However they are worded, all statements below give machine-learned estimates of the named method's results, not calculations or measurements. Some random noise has been added.

Surrogate r²SCAN puts the best-site segregation energy (interface minus semiconductor interior) for substitutional Ge on the Si site where Ti2AlN meets Si(001) (remark: an idealized interface) at about -0.1 eV.
[surrogate r²SCAN] The interfacial dopant segregation energy for the Be-on-Si substitution at the interface that Si(001) forms with Ca (fcc) (remark: an idealized interface) is -1.8 eV.
At the surrogate r²SCAN level, the bulk-to-interface transfer energy (dopant energy at the best interface site minus that in the semiconductor) for a substitutional B atom at the interface of Al on Si(110) (remark: an idealized interface) is -0.65 eV.
Note that the surrogate r²SCAN interface segregation energy for N occupying one Ge site placed at the Rh-on-Ge(110) interface (remark: an idealized interface) is about -1.42 eV.
The surrogate r²SCAN number for the interface segregation energy (lowest-energy interface site minus semiconductor bulk site) of the Ta_i defect at the boundary between Ge(111) and a film of Cr (remark: an idealized interface) is -2.6 eV.
The table lists the surrogate r²SCAN interfacial dopant segregation energy for a single Ni interstitial located at the Si(001)/a-Hf0.5Zr0.5O1.45N0.36 boundary (remark: an idealized interface; a learned potential made the glass) as -0.6 eV.
Surrogate r²SCAN puts the best-site segregation energy (interface minus semiconductor interior) for Ti3Cu4 on Si(110) with Sb at a site normally held by Si at the interface (remark: an idealized interface) at -1.48 eV.
The interfacial dopant segregation energy that surrogate r²SCAN assigns to the Pt/Ge(001) interface with interstitial Al (remark: an idealized interface) is -2.9 eV.
When the VPt3/SiGe(001) interface with a single Ta interstitial (remark: an idealized interface) is treated with surrogate r²SCAN, the best-site segregation energy is about -2.86 eV.
For the segregation energy (dopant energy at the best interface site minus that inside the semiconductor) for the Ir/Si(001) heterointerface hosting substitutional Bi on the Si site (remark: an idealized interface), the surrogate r²SCAN value is -1.2 eV.
The surrogate r²SCAN interfacial segregation energy for the Cu_i defect at the plane of contact between HfN and Si(001) (remark: an idealized interface) is -0.9 eV.
Checked the surrogate r²SCAN segregation energy per atom (most stable interface position minus a position inside the semiconductor) for one Ru atom in an interstitial position at the interface of Ge(111) with an overlayer of Sn (white tin) (remark: an idealized interface) and got -2.0 eV.
With exchange and correlation described by surrogate r²SCAN, the dopant segregation energy (best interface site relative to the semiconductor interior, negative if the interface is preferred) for the a-La2O3/Si(001) heterointerface hosting the Nb_i defect (remark: an idealized interface; a learned potential made the glass) is 0.09 eV.
The surrogate r²SCAN value of the segregation energy per dopant atom for the Mo_i defect located at the SiGe(001)/HfSi boundary (remark: an idealized interface) is -3.30 eV.
Method: surrogate r²SCAN; property: segregation energy (best interface site versus semiconductor bulk, negative values favour pile-up); structure: interstitial Co at the plane of contact between alpha-FeSi2 and SiGe(001) (remark: an idealized interface); value: -2.0 eV.
The surrogate r²SCAN value of the segregation energy (minimum dopant energy over interface sites minus its energy within the semiconductor) for an interstitial N atom at an interface site in the Ti (hcp)/Si(001) stack (remark: an idealized interface) is -2.5 eV.
Surrogate r²SCAN predicts the interfacial segregation energy (energy at the preferred interface site, taking the semiconductor interior as zero) for a substitutional N atom at the interface of Ga on Si(001) (remark: an idealized interface) to be -2.1 eV.
